Learned estimates of DFT results for known or invented materials (not calculations).

compound, theory, remark, predicted optical gap E_opt from Tauc extrapolation [eV]
lanthanum lead oxide glass (La0.92Pb0.08O1.46), ML-r²SCAN with HSE06's shift, a learned potential made the glass; this method failed a lab check, 3.74
"S-Sb-Te glass (35 at.% Sb and 16 at.% Te, balance S)", ML-r²SCAN with HSE06's shift, a learned potential made the glass; this method failed a lab check, 1.24
"AlLaSiHfON glass (17.1 at.% Al, 13.4 at.% La, 5.3 at.% Si, 4.9 at.% Hf, 45.7 at.% O and 13.6 at.% N)", ML-r²SCAN with HSE06's shift, a learned potential made the glass; this method failed a lab check, 4.35
amorphous W68Ta32 oxynitride with 27% N, ML-r²SCAN with HSE06's shift, a learned potential made the glass; this method failed a lab check, 3.31
amorphous B36Si35Ba29 oxide, ML-r²SCAN with HSE06's shift, a learned potential made the glass; this method failed a lab check, 6.44
"Se-Ge-Si-Ga glass (9 at.% Ge, 9 at.% Si and 7 at.% Ga, balance Se)", ML-r²SCAN with HSE06's shift, a learned potential made the glass; this method failed a lab check, 1.66
amorphous Al68Mg28Si4 oxide, ML-r²SCAN with HSE06's shift, a learned potential made the glass; this method failed a lab check, 5.19
amorphous Ge11Nb3S55Te31, ML-r²SCAN with HSE06's shift, a learned potential made the glass; this method failed a lab check, 1.02
"AlScON glass (28.6 at.% Al, 12.8 at.% Sc, 51.6 at.% O and 7 at.% N)", ML-r²SCAN with HSE06's shift, a learned potential made the glass; this method failed a lab check, 4.94
amorphous Ta60Ti33Hf7 oxide, ML-r²SCAN with HSE06's shift, a learned potential made the glass; this method failed a lab check, 4.33
"Sn-Se-Te glass (32 at.% Se and 13 at.% Te, balance Sn)", ML-r²SCAN with HSE06's shift, a learned potential made the glass; this method failed a lab check, 0.42
amorphous Si58Hf31P6La5 oxide, ML-r²SCAN with HSE06's shift, a learned potential made the glass; this method failed a lab check, 6.29